Machine-learning estimates, not calculations

## c-In2O3, O vacancy beside Be substituting for In
ML-predicted HSE06 results
binding energy (positive if they attract) (between neutral defects): 3.12 eV

## rutile SnO2 (P42/mnm), nearest-neighbour configuration of Ti on the Sn sublattice and substitutional Y on the Sn site
surrogate HSE06 results
binding energy of the -1 complex: 0.27 eV